formula  space group  functional  effective mass of a hole (m*h) [m_e]
lanthanum oxide  Pnma, orthorhombic  ML-r²SCAN  3.11